Formula	Space group	Theory	Effective mass of holes [m_0]
orthorhombic MnHBiO3·H2O	Pca21	ML-r2SCAN+U+rVV10	5.2
Na3Pb2US6	C2/m	ML-r2SCAN meta-GGA	1.43
Rb5Ba4SrBi2Sb3	P4mm	ML-r2SCAN+rVV10	1.08
tetragonal Ni2TeCl2F4	I4/mmm	ML-r2SCAN+rVV10	1.45